Surrogate-model predictions

Fm-3m NbN(100)/Pm-3m VTc(100) was studied in ML-estimated r2SCAN+rVV10, where its ideal work of separation (W_sep) equals 5.8 J/m².

Cmc2_1 MoP2(010)/I-42d SiO2(001) was studied in ML-estimated r2SCAN+rVV10 (remark: this method failed a lab check: work of separation), where its ideal work of separation (W_sep) equals 1.4 J/m².

Pm-3n Nb3Pt(100)/Pnna GeAsSe(001) was studied in ML-estimated r2SCAN+rVV10 (remark: this method failed a lab check: work of separation), where its ideal work of separation (W_sep) equals 2.8 J/m².

Within ML-estimated r2SCAN+rVV10, Fm-3m Al(100)/Im-3m Li(100) is found to have an ideal work of separation (W_sep) of 1.7 J/m².

Fm-3m K2SiF6(111)/P6_3/mmc MoTe2(0001) was studied in ML-estimated r2SCAN+rVV10, where its ideal work of separation (W_sep) equals 0.2 J/m².

Within ML-estimated r2SCAN+rVV10, Pmmn TaNi3(010) on P-3m1 CaCd2As2(0001) (remark: this method failed a lab check: work of separation) is found to have an ideal work of separation (W_sep) of 2.4 J/m².

Within ML-estimated r2SCAN+rVV10, Pm-3m AuZn(111)/P4/nmm TaMoN(001) is found to have an ideal work of separation (W_sep) of 1.5 J/m².

Im-3m Ta(110) on Pnnm FeP2(010) was studied in ML-estimated r2SCAN+rVV10 (remark: this method failed a lab check: work of separation), where its ideal work of separation (W_sep) equals 4.2 J/m².

Within ML-estimated r2SCAN+rVV10, P-3m1 Ag2BaS2(0001)/Fm-3m SrO(100) is found to have an ideal work of separation (W_sep) of 0.9 J/m².

Pm-3m NdZn(110) on P63/mmc ZrNi3(0001) was studied in ML-estimated r2SCAN+rVV10, where its ideal work of separation (W_sep) equals 3 J/m².

Within ML-estimated r2SCAN+rVV10, Pm-3m MgAg(111)/Pnma BaCl2(001) (remark: this method failed a lab check: work of separation) is found to have an ideal work of separation (W_sep) of 0.7 J/m².

Pna2_1 ZnCl2(010)/Fm-3m SrSe(100) was studied in ML-estimated r2SCAN+rVV10, where its ideal work of separation (W_sep) equals 0.8 J/m².

P3_121 Te(10-10)/Fd-3m Ca2Nb2O7(110) was studied in ML-estimated r2SCAN+rVV10, where its ideal work of separation (W_sep) equals 0.3 J/m².

P6_3/mmc SrAgP(0001)/R-3m Sr2NBr(0001) was studied in ML-estimated r2SCAN+rVV10, where its ideal work of separation (W_sep) equals 0.5 J/m².

Within ML-estimated r2SCAN+rVV10, Pm-3m RuAl(100) on F-43m InSb(100) (remark: this method failed a lab check: work of separation) is found to have an ideal work of separation (W_sep) of 3.8 J/m².

Fm-3m Pt(111)/I-42d SiO2(110) was studied in ML-estimated r2SCAN+rVV10 (remark: this method failed a lab check: work of separation), where its ideal work of separation (W_sep) equals 1.5 J/m².